MgCoCrO4 [P4122] was studied in ML-r²SCAN+U, where its vibrational free energy (1000 K) equals -155 meV/atom.

Within ML-r²SCAN+rVV10 with HSE06 band edges, a Bi atom occupying a Te lattice site in CsTmTe<sub>2</sub> [R-3m] (at the chemical potential limit most favorable to the defect) (remark: further charges may be stable) is found to have a formation energy with Fermi level at valence band top (charge 0) of 1.22 eV.